β-(Al0.75Ga0.25)2O3–β-(In0.125Ga0.875)2O3 heterointerface, pseudomorphic on β-In0.25Ga1.75O3(001); an ML model of a dielectric-dependent hybrid+SOC (remark: this method failed a lab check); conduction band step from β-Al1.5Ga0.5O3 to β-In0.25Ga1.75O3: -1.3 eV
B-terminated Ta2B(001)–Sb(0001) interface; ML-r2SCAN+rVV10 (remark: this method failed a lab check); W_sep: 1.4 J m⁻²
amorphous Y27Se73; ML-r²SCAN (remark: a learned potential made the glass); DC dielectric constant: 18
F-43m InAs(110) on C2/c Y2MoO6(010), fit 3; ML-r2SCAN+rVV10 (remark: this method failed a lab check); W_sep: 0.6 J m⁻²
Ca2NbPt3Sn4 (P-4m2); ML-r²SCAN; predicted E_gap: 0.0 eV
W2MgCs4O6F6 (R-3m, No. 166), (10-11) facet; ML-r²SCAN; VBM depth below vacuum: 5.5 eV
MnNaI3 (P2_1/m, No. 11), (001) facet; ML-r2SCAN+rVV10; VBM depth below vacuum: 6.5 eV
TiO2(CO2)2 (P-1); ML-r2SCAN+rVV10; conduction-band effective mass: 2.8 m_e
Ga5Pt4Fe (Pm-3m, No. 221); ML-r²SCAN; incompressibility: 173 GPa
MnGa4As4S (R3m), neutral S vacancy, S-rich; ML-r²SCAN; defect formation enthalpy ΔH_f: 3.6 eV
SeCo2Sb2P6O24 (Pna2_1, No. 33); ML-r2SCAN+U; predicted E_gap: 1.6 eV
cubic NdSe(100) on a hexagonal NiAs(10-10) substrate; ML-r2SCAN+rVV10 (remark: this method failed a lab check); W_sep: 1.6 J m⁻²
AuPdSr2P2 (P-6m2, No. 187); ML-r²SCAN; incompressibility: 76 GPa
Au2Co2ZrMg2Hf (P31m, No. 157); ML-r²SCAN; predicted E_gap: 0.0 eV
K2NiF6 (potassium hexafluoronickelate) (P-3m1, No. 164), F-site vacancy, in the growth that favours it most; ML-r2SCAN with HSE06 band edges (remark: further charges may be stable); defect formation energy with E_F halfway between the VBM and CBM: 0.4 eV
Ga3Ni4Mn (Pmmm, No. 47); ML-r2SCAN, from the Fermi surface; mean intraband plasma frequency: 4.7 eV
CaSiN2 (calcium silicon nitride) (Pna2_1, No. 33), neutral N-site vacancy, N-rich; ML-r²SCAN; defect formation enthalpy ΔH_f: 5.0 eV
In0.4375Ga0.5625As0.75P0.25/In0.5625Al0.25Ga0.1875As on InP(001); ML-HSE06+SOC (remark: this method failed a lab check); conduction band step from In0.4375Ga0.5625As0.75P0.25 to In0.5625Al0.25Ga0.1875As: 0.1 eV
Cd2Cl3Br (Pmm2, No. 25); ML-HSE06; predicted E_gap: 4.0 eV
In0.5Al0.5As0.75Sb0.25–InGaAs (In content 18.75%) heterointerface, pseudomorphic on GaSb(001); ML-HSE06+SOC (remark: this method failed a lab check); conduction band step from In0.5Al0.5As0.75Sb0.25 to In0.1875Ga0.8125As: -0.6 eV
Rh2P/O-terminated diamond(110) Schottky contact; ML-r²SCAN; interfacial energy σ: 1.1 J m⁻²
MgHgS2 (Cm); ML-HSE06; predicted E_gap: 2.1 eV
PbTiO3–CaTiO3 heterointerface, pseudomorphic on CaTiO3(001); an ML model of a dielectric-dependent hybrid+SOC (remark: this method failed a lab check); conduction band step from PbTiO3 to CaTiO3: 0.3 eV
CaGdLiO3 (P2_1/m, No. 11); ML-r2SCAN+U; effective hole mass: 3.0 m_e